Machine-learning estimates, not calculations

Q: What does ML-estimated r2SCAN+rVV10 give for trigonal Si3N4(10-10) covered by Zr5Si3(10-10) (remark: this method failed a lab check: work of separation)?
A: The work per unit area to separate the interface into two free surfaces is 3.82 J/m^2.

Q: What does ML-estimated r2SCAN+rVV10 give for Pm-3m Ni3Ge(110) on Fd-3m C(110) (remark: this method failed a lab check: work of separation)?
A: The work per unit area to separate the interface into two free surfaces is 5.09 J/m^2.

Task: estimate the ML-estimated r2SCAN+rVV10 result for Fm-3m TiC(100) on I-42m Cu2CdSiTe4(001) (remark: this method failed a lab check: work of separation).
Answer: work per unit area to separate the interface into two free surfaces 1.04 J/m^2

Task: estimate the ML-estimated r2SCAN+rVV10 result for BeS(110) covered by W5Si3(110) (remark: this method failed a lab check: work of separation).
Answer: work per unit area to separate the interface into two free surfaces 1.29 J/m^2

Task: estimate the ML-estimated r2SCAN+rVV10 result for RbTbS2(10-14) covered by SnSe(100) [Pnma].
Answer: work per unit area to separate the interface into two free surfaces 0.55 J/m^2

Q: What does ML-estimated r2SCAN+rVV10 give for the Rh(111)–Li2O(110) (antifluorite type) interface (remark: this method failed a lab check: a work of adhesion's change between two substrates)?
A: The reversible work per unit area to separate the interface into two free surfaces is 1.51 J/m^2.

Q: What does ML-estimated r2SCAN+rVV10 give for Cu2ZnSiS4(010) covered by Zr5Te6(10-10) (remark: this method failed a lab check: work of separation)?
A: The work per unit area to separate the interface into two free surfaces is 0.41 J/m^2.

Task: estimate the ML-estimated r2SCAN+rVV10 result for NdMg2(111) covered by YPt2(111).
Answer: work per unit area to separate the interface into two free surfaces 3.15 J/m^2

Q: What does ML-estimated r2SCAN+rVV10 give for Pnma NiGe(101) on P4/mbm Hf3Ge2(100)?
A: The work per unit area to separate the interface into two free surfaces is 3.3 J/m^2.

Task: estimate the ML-estimated r2SCAN+rVV10 result for RuGa2(001) covered by Fe3C(110) (remark: this method failed a lab check: work of separation).
Answer: work per unit area to separate the interface into two free surfaces 3.45 J/m^2

Q: What does ML-estimated r2SCAN+rVV10 give for ZrSe3(001) covered by ScAs(100) (remark: this method failed a lab check: work of separation)?
A: The work per unit area to separate the interface into two free surfaces is 0.36 J/m^2.

Task: estimate the ML-estimated r2SCAN+rVV10 result for MgAl2Se4(0001) covered by Pd4S(100) (remark: this method failed a lab check: work of separation).
Answer: work per unit area to separate the interface into two free surfaces 0.81 J/m^2

Q: What does ML-estimated r2SCAN+rVV10 give for Ni2Si(001) covered by V3B2(100)?
A: The work per unit area to separate the interface into two free surfaces is 5.1 J/m^2.

Q: What does ML-estimated r2SCAN+rVV10 give for P6/mmm TiB2(10-11) on P21/c Ca3WO6(10-1) (remark: this method failed a lab check: work of separation)?
A: The work per unit area to separate the interface into two free surfaces is 2.04 J/m^2.

Task: estimate the ML-estimated r2SCAN+rVV10 result for Ccce AuSn4(010) on P4/mmm MnIr(101).
Answer: work per unit area to separate the interface into two free surfaces 2.28 J/m^2

Q: What does ML-estimated r2SCAN+rVV10 give for OsAl2(110) covered by HfIr3(100) (remark: this method failed a lab check: work of separation)?
A: The work per unit area to separate the interface into two free surfaces is 4.99 J/m^2.